hexagonal Si₃N₄(101̄0) grown on orthorhombic TlAgTe(001) by ML-r2SCAN+rVV10 (remark: this method failed a lab check) -> work of separation 1.40 J/m²
monoclinic ZrTe₃(001) grown on orthorhombic BiVO₄(010) by ML-r2SCAN+rVV10 (remark: this method failed a lab check) -> work of separation 0.32 J/m²